1. two-layer NbSe4Br slab: ML-r2SCAN+rVV10 (remark: this method failed a lab check) work of separation 0.27 J/m²
2. TaNi2 on top of AlGaAs2(110): ML-DFT-r2SCAN energy per unit interface area 1.1 J/m²
3. CdAlAsSe (Pmn21), (010) surface: ML-DFT-r2SCAN ionisation energy 5.4 eV
4. LaBi2O4Br (P4/mmm): ML-DFT-HSE06 predicted VBM–CBM gap 2.1 eV
5. single-layer MoSi2N4/Ru(11-20) interface: ML-r2SCAN+rVV10 with HSE06 band edges (remark: this method failed a lab check) Ec − EF at the interface 0.1 eV
6. a-Sb45S55 (at.%): ML-DFT-r2SCAN (remark: a learned potential made the glass) static relative permittivity εr 20
7. FeAlO3 (R32), Mg-for-Fe substitution: ML-DFT-HSE06 (remark: further charges may be stable) acceptor ionization energy (0/−1) 0.5 eV
8. a-Al2O3 with a crystalline Zr3TiN4 metal gate: ML-DFT-r2SCAN (remark: a learned potential made the glass) unrelaxed work of separation 1.6 J/m²
9. Ag3Sn on top of GaN(10-10): ML-r2SCAN with HSE06 band edges (remark: this method failed a lab check) Ec − EF at the interface 1.2 eV
10. Fe15ScO24 (R-3): ML-DFT-r2SCAN predicted VBM–CBM gap 1.2 eV
11. scandium (Sc) (I-43m), W as a dilute alloying solute: ML-DFT-r2SCAN enthalpy of solution from the pure element 1.1 eV
12. PtGa2 on top of Si(001), with segregated S: ML-DFT-r2SCAN energy per unit interface area 0.6 J/m²
13. MnFeV2O6 (P1): ML-r2SCAN+U bulk modulus K 183 GPa
14. YAg on top of ZnO(10-10): ML-r2SCAN with HSE06 band edges (remark: this method failed a lab check) Ec − EF at the interface -0.3 eV
15. Ni6ZnMn (Fm-3m): ML-DFT-r2SCAN bulk modulus K 190 GPa
16. ScCr4Ag8 (I4/mmm): ML-DFT-r2SCAN ΔHf 0.1 eV/atom
17. amorphous Te47Sb40Ge13 oxide: ML-r2SCAN+rVV10 (remark: a learned potential made the glass) ρ 5.5 g/cc
18. V2MoTe2S4 (P-6m2): ML-DFT-HSE06 predicted VBM–CBM gap 0.0 eV
19. Pt host with Tl solute at T = 600 K: ML-DFT-r2SCAN Gibbs free energy of grain boundary segregation -0.4 eV
20. α2-Ti3Al(10-10) contact on zircon-type ZrSiO4(110): ML-r2SCAN+rVV10 with HSE06 band edges (remark: this method failed a lab check) Ec − EF at the interface 1.4 eV
21. Ag2NaRh3F12 (R-3m): ML-DFT-r2SCAN effective hole mass 10 m_e
22. Lu2O2IBr (P4/nmm), (001) surface: ML-r2SCAN+rVV10 ionisation energy 6.8 eV
23. HfGe on SiGe(110): ML-r2SCAN with HSE06 band edges (remark: this method failed a lab check) Ec − EF at the interface 0.6 eV
24. a-Ge46Te54 (at.%): ML-r2SCAN+D3 (remark: a learned potential made the glass) formation energy per atom (ΔEf) 0.0 eV/atom
25. Mg8Cd3BeS12 (P1): ML-r2SCAN+rVV10 effective hole mass 1.8 m_e
26. Pm-3m LuPd(100) on I4/mcm Mo2B(001): ML-r2SCAN+rVV10 (remark: this method failed a lab check) work of separation 4.0 J/m²
27. C49 ZrSi2(010) contact on rock-salt CdO(100): ML-r2SCAN+rVV10 with HSE06 band edges (remark: this method failed a lab check) Ec − EF at the interface -1.1 eV
28. Ag3SbSe4 (Pmn2_1), Cr-for-Sb substitution: ML-r2SCAN+rVV10 with HSE06 band edges (remark: further charges may be stable) acceptor ionization energy (0/−1) 0.5 eV
29. BaCuSF (P4/nmm), Pm on Cu's site: ML-r2SCAN with HSE06 band edges (remark: further charges may be stable; 4f levels left out) (+1/0) level relative to the valence band maximum 2.0 eV
30. defect chalcopyrite zinc aluminum telluride, Ga-for-Al substitution, defect formation energy minimized over growth conditions: ML-r2SCAN+rVV10 with HSE06 band edges (remark: further charges may be stable) energy of defect formation with the Fermi level at the gap centre 0.0 eV
31. Ta8In3AgMo4Se24 (P-6): ML-r2SCAN+rVV10 predicted VBM–CBM gap 0.3 eV
32. C15 YPt2(110) contact on β-ZrMo2O8(001): ML-r2SCAN+rVV10 with HSE06 band edges (remark: this method failed a lab check) Ec − EF at the interface 0.4 eV